Estimates, from a fitted model

For each compound: ML-estimated heat conductivity [W/(m K)]; ML-estimated coefficient of thermal expansion [10⁻⁶/K]; ML-estimated Young's modulus [GPa]
Ho4AlSbS9 is 0.79 11.6 80
potassium tetrafluoroindate is 2.77 19.5 48
TlPb$_{1.9}$Fe$_{0.1}$Cl$_{5}$ is 0.412 28.0 24
Dy$_{3}$Al$_{5}$O$_{12}$ is 9.2 7.2 280
TmSbPd is 3.04 11.4 120
Dy2CuO4 is 6.5 11.9 180
YSbAu is 1.95 13.7 100
K$_{2}$HgSe$_{2}$ is 0.87 28.0 25